Estimates, from a fitted model

ML-estimated bandgap [electron volts]
Zn3.36GaSn1.64O7: 3.0
RhO3: 1.1
AgHgAs0.68Sb0.32S3: 1.9
Ti2Be2Sb3P: 0.54
NbS3Tl: 0.9
SnAl5Sb3Te: 1.3
As0.12P1.88O3: 5.1
K4MgSi2Se6 (C2): 3.0
PrNaSe2: 2.8
Sr3GeSb2S8: 1.9
BaCeCuSe3: 1.7
Pd3Al2La6K2Se16: 1.4
Cs2Te3Se3O16: 3.2
ErNi0.828Pd0.092Sb: 0.12
ordered K0.5Na1.5Se: 2.5
TmIn3Se6: 1.2
Na0.4Ag0.6Br: 3.2
Mg0.92Ba0.08Bi2O6: 1.9
EuFe3Pb2O8: 1.9
Na1.1Cr0.99Ti0.9O4: 2.1
SrB3.2Bi0.8O7: 3.7
Sr4MgTePdO9: 2.2
RbLiSb0.2SO3.8: 5.3
Sr0.02Cu0.98O: 1.3